Pt3Sn(111) deposited on Zr-terminated SrZrO3(101) by ML-r2SCAN+rVV10 with HSE06 band edges → electron barrier 2.62 eV
rubidium potassium vanadium oxide RbK2VO4 (I-42m) by ML-HSE06+D3 → predicted band gap 5.48 eV
LaMoSbO6(001) surface (P-42_1m), from the bulk band edges by ML-hybrid DFT (HSE06) → ionization potential 7.90 eV
niobium gallium antimonide NbGaSb (P4/nmm) by ML-DFT (r2SCAN) → bulk modulus 127 GPa
KTlO2 (R-3m), F on O's site by ML-r2SCAN with HSE06 band edges (remark: further charges may be stable) → transition level above valence band (+1/0) 2.04 eV
Cu3Au(111) deposited on diamond-type C(111) by ML-r2SCAN+rVV10 (remark: this method failed a lab check) → work of separation 1.20 J/m²
monoclinic Nd4Al2O9(100) surface by ML-DFT (r2SCAN) (remark: 4f levels left out) → ionization potential 4.88 eV
crystalline HfTaC2/a-ZrO2 gate stack, interfacial oxygen 7 nm⁻² by ML-DFT (r2SCAN) (remark: a learned potential made the glass) → unrelaxed work of separation 3.09 J/m²
monolayer WS2 on NiTe2 by ML-r2SCAN+rVV10 → unrelaxed work of separation 0.29 J/m²
cubic NaF(100)/cubic Ca3BiN(100) interface by ML-r2SCAN+rVV10 (remark: this method failed a lab check) → work of separation 0.52 J/m²
Ca3Ge2As4 (P2_1/c), aluminum on the arsenic site, defect formation energy minimized over growth conditions by ML-r2SCAN with HSE06 band edges (remark: further charges may be stable) → formation energy with Fermi level in mid gap 2.42 eV
SrZr0.75Sn0.25O3/BaZrO3, pseudomorphic on SrZrO3(001) by an ML model of a dielectric-dependent hybrid + SOC (remark: this method failed a lab check) → hole barrier from the first layer into the second -0.18 eV
Mg-Au-Zn compound Mg5Au4Zn (P-1) by ML-DFT (r2SCAN) → formation energy -0.49 eV per atom
Cd0.5Mg0.5S0.9375Te0.0625/In0.3125Al0.1875Ga0.5As, pseudomorphic on In0.25Al0.75As(001) by ML-HSE06 + SOC (remark: this method failed a lab check) → hole barrier from the first layer into the second -1.37 eV
AgFe2S3 (P21/c) by ML-DFT (r2SCAN) → static dielectric constant 12.8
Ir-Zn-In compound IrZnIn (Pmmm) by ML-DFT (r2SCAN) → formation energy -0.27 eV per atom
thulium chromium boride TmCrB4 (Pbam) by ML-r2SCANh (remark: 4f levels left out) → predicted band gap 0.52 eV
calcium lanthanum oxide CaLaO2 (P4/nmm), (101) face by ML-DFT (r2SCAN) → surface energy 0.78 J/m²
BaGe(PO4)2 (C2/m), chlorine on the oxygen site by ML-r2SCAN with HSE06 band edges (remark: further charges may be stable) → transition level above valence band (0/-1) 4.56 eV
Sm-Au-Zn compound SmAu2Zn9 (I4_1/amd), (114) face by an ML model of the study of adsorption in HSE06 (starting from r2SCAN's structures) → adsorption energy of H2O by HSE06 -0.72 eV
KTa0.5Nb0.5O3/AgNbO3, pseudomorphic on SrZrO3(001) by an ML model of a dielectric-dependent hybrid + SOC (remark: this method failed a lab check) → electron barrier from the first layer into the second -0.30 eV
xenotime TbPO4, fluorine on the oxygen site, defect formation energy minimized over growth conditions by ML-r2SCAN with HSE06 band edges (remark: further charges may be stable) → formation energy with Fermi level in mid gap 1.47 eV
amorphous aluminum barium strontium calcium oxynitride (Al0.49Ba0.24Sr0.2Ca0.07O0.772N0.315) by ML-r2SCAN with HSE06's shift (remark: a learned potential made the glass; this method failed a lab check) → predicted Tauc gap 3.39 eV
orthorhombic BaB2Se6(001)/trigonal BeF2(10-11) by ML-r2SCAN+rVV10 with HSE06 band edges → valence offset (film less substrate) 6.22 eV